Machine-learning estimates for materials that may not exist (not simulated directly).

When 1L-antimonene supported on Pd(100) is calculated with ML-r²SCAN+rVV10, the work of adhesion W_adh for rigid separation is 2.4 J/m^2.

We ran ML-HSE06 on a F substitutional on O in M-terbium tantalate (remark: further charges may be stable; 4f levels left out) and found that its acceptor ionization energy (0/−1) is 5.1 eV.

We ran ML-r2SCAN on the Y-Ga-Ir compound Y₃GaIr (Pm3̄m) and found that its Drude plasma energy ħΩ_p is 3.4 eV.

When the (110) facet of Nb-V-Cu-Pd compound NbV₃Cu₂Pd₁₈ (P4/mmm) is calculated with ML-r2SCAN, the surface energy is 1.9 J/m^2.